Estimated by a model fitted to DFT

Calculations on bct Pa(110) on top of cubic LaPt2(111) with ML-predicted r2SCAN+rVV10 yield an interface separation energy of 3.4 J/m^2.
With ML-predicted r2SCAN+rVV10, we obtain for cubic YP(100) on top of Pu2C3-type Y2C3(110) an interface separation energy of 1.6 J/m^2.